Estimates, from a fitted model

For each compound: ML-estimated volume per atom V₀ [Å^3]; ML-estimated formation enthalpy [eV/atom]
P63/m RbSrCu2B2O6F: 13.1 -2.30
HgH₄Nb₄S₄N₆: 14.7 -0.62
K2Hg3S4: 26 -0.68
Sr₂Cs₂Be₃F₁₂: 15.7 -3.70
B5O6: 9.8 -2.41
TmSi₂Pb₁₀: 29 -0.07
PtMoWO₆: 11.5 -1.67
cubic LuGeAu₂ (Fm-3m): 18.6 -0.62